Estimated by a model fitted to DFT

compound  method  remark  work of separation [J/m²]
R3m BaTiO3(11-20) on I4/mmm K2HgO2(001)  estimated r²SCAN+rVV10  -  0.35
film of Ir(111) on Cu(100)  estimated r²SCAN+rVV10  -  4.18
film of Ag(111) on Li2Se(111)  estimated r²SCAN+rVV10  this method failed a lab check: work of separation  0.57
film of cubic ZnS(110) on NdSF(001)  estimated r²SCAN+rVV10  -  0.4
film of NdCd(110) on Ca3SnO(110)  estimated r²SCAN+rVV10  this method failed a lab check: work of separation  1.13
P42/mnm IrO2(100) on Cmcm CaAg(001)  estimated r²SCAN+rVV10  -  3.12
film of NdSF(001) on ZnV2O6(001)  estimated r²SCAN+rVV10  -  0.61
film of Ba2MgWO6(110) on BiInO3(010)  estimated r²SCAN+rVV10  -  1.17
film of Nb3B2(100) on Hf(10-10)  estimated r²SCAN+rVV10  -  4.59
film of Ni(111) on TaB(010)  estimated r²SCAN+rVV10  -  5.16
film of ThN(100) on MnS(100)  estimated r²SCAN+rVV10  this method failed a lab check: work of separation  1.92
film of In(110) on Cu3Al(001)  estimated r²SCAN+rVV10  -  1.91
film of HfRu(110) on CaIr2P2(10-10)  estimated r²SCAN+rVV10  this method failed a lab check: work of separation  2.66
Pd(111)/molybdenum disilicide-type MoSi2(101)  estimated r²SCAN+rVV10  this method has passed no lab check, and failed one on pairs that react  4.38
film of La2O2Se(0001) on Cu2ZnSiS4(010)  estimated r²SCAN+rVV10  -  0.6
K(110)/rock salt-type SrO(001)  estimated r²SCAN+rVV10  this method failed a lab check: a work of adhesion's change between two substrates  0.3